Estimates, from a fitted model

Columns: ML-estimated bandgap [electronvolts]; ML-estimated formation enthalpy [eV atom⁻¹]; ML-estimated volume modulus [gigapascals]; ML-estimated elastic modulus E [GPa]; ML-estimated volume per atom [Å³]
Eu2OS6Si2Zn: 2.60 -1.7 53 66 21.9
Li2O12P4Zn: 7.44 -2.5 64 91 11.32
I4Sb2O13: 3.20 -0.75 36 59 15.37
CuIn0.8Ga0.2Se2: 1.10 -0.53 58 62 23.8
LiLuSe2: 2.93 -1.9 46 71 22.4
C6CoN6Rb3: 5.13 -0.22 24 26.8 19.58
Cl5Cs2Ho: 6.86 -2.5 16 20.3 34.3
I6O21PbSn4: 3.63 -0.9 38 53 15.83
Mo0.92W0.08S2: 1.92 -1.0 54 97 17.67
Ba3Sn0.15Bi2.85Se8: 0.88 -1.2 39 52 30.9
Ba1.83Zn0.39Nb1.61S6.39: 1.75 -1.6 45 58 24.6
Sb3S0.6Se1.4NO11: 3.81 -1.2 46 66 14.20
Na3BaVCO7: 3.43 -2.3 47 62 13.93
As2Rb3S8Sm: 2.25 -1.1 18 23.6 29.1
CsTmSnS4: 2.62 -1.5 27 37.4 28.7
B2CuF8: 4.44 -2.7 15 30.3 12.13
CuC0.99S0.96N0.99I0.04: 3.84 0.16 38 41.2 17.25
Ag2.52Ba6Sn4.48S16: 1.88 -1.3 40 49.8 26.6
GeO3Zn: 4.75 -1.9 200 176 10.09
MgMo0.1Sb1.9O6: 3.75 -2.0 190 258 11.07
Eu2PbGe2S6O: 2.12 -1.4 44 56 23.9
InAs0.74Sb0.26: 0.20 -0.24 56 66 29.4
C2FeKP3S5: 2.54 -0.26 18 24.2 23.1
I5LaRb2: 3.77 -1.7 12 15.9 45.5